# ML estimates for real and hypothetical materials

| compound | space group | theory | result |
|---|---|---|---|
| AuAgO2 | P2_1/c | ML-r2SCAN shifted to the HSE06 gap | direct optical absorption coefficient α at λ = 589 nm 0.5 per μm |
| Fe2In2NaKF12 | P4_2nm | ML-r2SCAN+U | magnon band width 1.28 meV |
| Pt19Ca5P12 | P-62m | ML-DFT-r2SCAN | speed of sound (longitudinal) 4.16 km/s |
| Co3Ba3C2Se4O18 | P4/mnc | ML-r2SCAN+U | bandgap pressure coefficient α_P -37 meV/GPa |